Surrogate-model predictions

With estimated HSE06, we obtain for the Cr-Ta pair (Cr_i–Ta_Mo) in 2H-molybdenum disulfide (P63/mmc) a binding energy Eb (positive means attraction) for neutral pair from neutral constituents of 1.89 eV. Calculations on the O-Al pair (O_P–Al_In) in zinc-blende indium phosphide (F-43m) with surrogate HSE06 yield a binding energy Eb (positive means attraction) for Al_In (q = 0) + O_P (q = 0) ⇌ (Al_In–O_P) (q = 0) of 0.2 eV. With estimated HSE06, we obtain for the F-Ag pair (F_i–Ag_In) in IGZO (P2/m) (long-range-ordered alloy) a binding energy Eb (positive means attraction) for p-type limit, EF = Ev of 0.5 eV. With ML-estimated HSE06, we obtain for the Mn-Sn pair (Mn_i–Sn_Hf) in hafnium oxide (Pca21) a binding energy Eb (positive means attraction) for Sn_Hf (q = -2) + Mn_i (q = -2) ⇌ (Sn_Hf–Mn_i) (q = -4) of 0.1 eV. Calculations on the N-Y pair (N_i–Y_Si) in alpha-quartz silica (P3221) with ML-predicted HSE06 yield a binding energy Eb (positive means attraction) for Y_Si (q = -1) + N_i (q = 0) ⇌ (Y_Si–N_i) (q = -1) of 0.65 eV. Calculations on Au on C's site next to B on C's site in 4H-SiC (P63mc) with ML-estimated HSE06 yield a binding energy Eb (positive means attraction) for Au_C (q = -2) + B_C (q = -1) ⇌ (Au_C–B_C) (q = -3) of -0.4 eV. With estimated HSE06, we obtain for the C-Sn pair (C_i–Sn_Mg) in rock-salt magnesium oxide a binding energy Eb (positive means attraction) for Sn_Mg (q = +2) + C_i (q = +2) ⇌ (Sn_Mg–C_i) (q = +4) of -1.62 eV. With surrogate HSE06, we obtain for the Nb-Na pair (Nb_Ga–Na_Ga) in zinc-blende gallium phosphide a binding energy Eb (positive means attraction) for Na_Ga (q = -2) + Nb_Ga (q = +2) ⇌ (Na_Ga–Nb_Ga) (q = 0) of 1.47 eV. Calculations on the Cu-Ge pair (Cu_i–Ge_In) in bixbyite indium oxide (Ia-3) with ML-estimated HSE06 yield a binding energy Eb (positive means attraction) for Ge_In (q = +1) + Cu_i (q = +1) ⇌ (Ge_In–Cu_i) (q = +2) of -0.02 eV. Calculations on the O-vacancy pair (O_i–Vac_Al) in alpha-alumina (R-3c) with surrogate HSE06 yield a binding energy Eb (positive means attraction) for Vac_Al (q = +2) + O_i (q = +1) ⇌ (Vac_Al–O_i) (q = +3) of 1.71 eV. Calculations on Si on N's site next to interstitial C in h-BN (P63/mmc) with ML-estimated HSE06 yield a binding energy Eb (positive means attraction) for Si_N (q = -1) + C_i (q = -2) ⇌ (Si_N–C_i) (q = -3) of 0.15 eV. With surrogate HSE06, we obtain for the Sb-Mg pair (Sb_Zr–Mg_Zr) in ordered Hf0.5Zr0.5O2 (Pc) (long-range-ordered alloy) a binding energy Eb (positive means attraction) for EF = Ev + Eg/2 of 0.47 eV. Calculations on a vacancy of Zr next to interstitial F in monoclinic ZrO2 (P21/c) with surrogate HSE06 yield a binding energy Eb (positive means attraction) for neutral pair from neutral constituents of 0.59 eV. With ML-estimated HSE06, we obtain for the Cl-B pair (Cl_N–B_Al) in wurtzite aluminum nitride (P63mc) a binding energy Eb (positive means attraction) for B_Al (q = 0) + Cl_N (q = 0) + e⁻ ⇌ (B_Al–Cl_N) (q = -1) of 1.59 eV. With ML-predicted HSE06, we obtain for the Zr-N pair (Zr_Al–N_O) in rhombohedral perovskite lanthanum aluminate a binding energy Eb (positive means attraction) for N_O (q = +1) + Zr_Al (q = +1) ⇌ (N_O–Zr_Al) (q = +2) of 0.05 eV. Calculations on the Na-B pair (Na_i–B_Si) in zinc-blende Si0.5Ge0.5 (long-range-ordered alloy) with estimated HSE06 yield a binding energy Eb (positive means attraction) for neutral pair from neutral constituents of 1.44 eV. With surrogate HSE06, we obtain for the Li-Sn pair (Li_i–Sn_C) in carbon (Fd-3m) a binding energy Eb (positive means attraction) for Sn_C (q = 0) + Li_i (q = -1) ⇌ (Sn_C–Li_i) (q = -1) of 2.39 eV. Calculations on the Fe-Mg pair (Fe_i–Mg_Ga) in monoclinic gallium oxide with ML-predicted HSE06 yield a binding energy Eb (positive means attraction) for Mg_Ga (q = 0) + Fe_i (q = +2) ⇌ (Mg_Ga–Fe_i) (q = +2) of 0.64 eV. Calculations on Hf on Sn's site next to In on Sn's site in rutile SnO2 (P42/mnm) with estimated HSE06 yield a binding energy Eb (positive means attraction) for neutral pair from neutral constituents of 0.33 eV. With ML-HSE06, we obtain for the Sn-Ag pair (Sn_Ti–Ag_Ti) in tetragonal strontium titanate a binding energy Eb (positive means attraction) for Ag_Ti (q = +1) + Sn_Ti (q = 0) ⇌ (Ag_Ti–Sn_Ti) (q = +1) of 0.01 eV. With estimated HSE06, we obtain for the Mg-I pair (Mg_Sn–I_O) in alpha-tin monoxide a binding energy Eb (positive means attraction) for I_O (q = +1) + Mg_Sn (q = -2) ⇌ (I_O–Mg_Sn) (q = -1) of 0.92 eV. With estimated HSE06, we obtain for interstitial Fe next to interstitial Na in diamond cubic Si (Fd-3m) a binding energy Eb (positive means attraction) for neutral pair from neutral constituents of 0.15 eV. Calculations on the Sb-B pair (Sb_Ge–B_Ge) in alpha-germanium with ML-estimated HSE06 yield a binding energy Eb (positive means attraction) for n-type limit, EF = Ec of 0.34 eV. Calculations on Ga on Hf's site next to La on Si's site in HfSiO4 (I41/amd) with surrogate HSE06 yield a binding energy Eb (positive means attraction) for neutral pair from neutral constituents of 2.01 eV.